* interface between Sr(111) and rock salt-structured MgO(110): ML-r2SCAN+rVV10 (remark: this method failed a lab check) interface separation energy 1.54 J/m²
* interface between Zn(0001) and BaO-terminated cubic perovskite-structured BaZrO3(001): ML-r2SCAN+rVV10 (remark: this method failed a lab check) interface separation energy 0.77 J/m²
* interface between Bi(0001) and FeSi-structured CoSi(110): ML-r2SCAN+rVV10 (remark: this method failed a lab check) interface separation energy 0.90 J/m²
* interface between Al(111) and C40-structured NbSi2(11−21): ML-r2SCAN+rVV10 (remark: this method failed a lab check) interface separation energy 2.53 J/m²
* Pb(001) on YVO4(110) (zircon structure): ML-r2SCAN+rVV10 (remark: this method failed a lab check) interface separation energy 0.34 J/m²
* interface between Fe(110) and MoN-terminated δ-MoN-structured MoN(11−20): ML-r2SCAN+rVV10 (remark: this method failed a lab check) interface separation energy 4.00 J/m²
* interface between Ru(0001) and B-terminated aluminium diboride-structured HfB2(0001): ML-r2SCAN+rVV10 (remark: this method failed a lab check) interface separation energy 5.50 J/m²
* Pd(111) on B-ended VB2(0001) (aluminium diboride structure): ML-r2SCAN+rVV10 (remark: this method failed a lab check) interface separation energy 3.99 J/m²
* TiN(001) on HfC(110) (rock salt structure): ML-r2SCAN+rVV10 (remark: this method failed a lab check) interface separation energy 2.92 J/m²
* interface between Au(111) and Si-terminated W5Si3-structured Mo5Si3(110): ML-r2SCAN+rVV10 (remark: this method failed a lab check) interface separation energy 2.35 J/m²
* interface between Rh(111) and C-terminated ζ-Fe2N-structured W2C(110): ML-r2SCAN+rVV10 (remark: this method failed a lab check) interface separation energy 4.05 J/m²
* TiN(001) on LiCl(110) (rock salt structure): ML-r2SCAN+rVV10 (remark: this method failed a lab check) interface separation energy 0.47 J/m²
* interface between NiAl(110) and scheelite-structured HfGeO4(001): ML-r2SCAN+rVV10 (remark: this method failed a lab check) interface separation energy 1.05 J/m²
* Nb(110) on C(0001) (graphite structure): ML-r2SCAN+rVV10 (remark: this method failed a lab check) interface separation energy 1.36 J/m²
* interface between CuZn(110) and Ti-terminated 211 MAX-structured Ti2GaC(0001): ML-r2SCAN+rVV10 (remark: this method failed a lab check) interface separation energy 4.07 J/m²
* Au(111) on Al-ended Ti2AlN(0001) (211 MAX structure): ML-r2SCAN+rVV10 (remark: this method failed a lab check) interface separation energy 3.09 J/m²
* interface between Sr(111) and B-terminated aluminium diboride-structured MgB2(0001): ML-r2SCAN+rVV10 (remark: this method failed a lab check) interface separation energy 3.30 J/m²
* interface between TiN(001) and rhombohedral perovskite-structured LaAlO3(11−20): ML-r2SCAN+rVV10 (remark: this method failed a lab check) interface separation energy 1.13 J/m²
* interface between Li(110) and FeB-structured TiSi(110): ML-r2SCAN+rVV10 (remark: this method failed a lab check) interface separation energy 1.76 J/m²
* interface between Be(0001) and C-terminated antiperovskite-structured Ti3AlC(111): ML-r2SCAN+rVV10 (remark: this method failed a lab check) interface separation energy 3.79 J/m²
* interface between Ce(001) and olivine-structured Mg2SiO4(100): ML-r2SCAN+rVV10 (remark: this method failed a lab check) interface separation energy 1.24 J/m²
* Pb(001) on NbB(111) (CrB structure): ML-r2SCAN+rVV10 (remark: this method failed a lab check) interface separation energy 1.77 J/m²
* interface between K(110) and zircon-structured HfSiO4(101): ML-r2SCAN+rVV10 (remark: this method failed a lab check) interface separation energy 0.88 J/m²
* interface between Pd(111) and TaN(10−11) (ε-TaN type): ML-r2SCAN+rVV10 (remark: this method failed a lab check) interface separation energy 3.66 J/m²
* interface between Cd(0001) and TiSi-terminated Mn5Si3-structured Ti5Si3(10−11): ML-r2SCAN+rVV10 (remark: this method failed a lab check) interface separation energy 1.89 J/m²
* interface between Ir(001) and C40-structured TaSi2(11−21): ML-r2SCAN+rVV10 (remark: this method failed a lab check) interface separation energy 5.46 J/m²
* interface between Rh(001) and anti-CdI2-structured Ta2C(01−12): ML-r2SCAN+rVV10 (remark: this method failed a lab check) interface separation energy 5.06 J/m²
* interface between Co(0001) and rutile-structured ZnF2(100): ML-r2SCAN+rVV10 (remark: this method failed a lab check) interface separation energy 0.80 J/m²
* interface between Ti(0001) and α-MoB-structured WB(112): ML-r2SCAN+rVV10 (remark: this method failed a lab check) interface separation energy 5.19 J/m²
* interface between Pb(111) and valentinite-structured Sb2O3(100): ML-r2SCAN+rVV10 (remark: this method failed a lab check) interface separation energy 0.20 J/m²
* interface between Sn(100) and C40-structured TaSi2(0001): ML-r2SCAN+rVV10 (remark: this method failed a lab check) interface separation energy 2.03 J/m²
* Cu3Au(111) on Mo2C(101) (ζ-Fe2N structure): ML-r2SCAN+rVV10 (remark: this method failed a lab check) interface separation energy 3.12 J/m²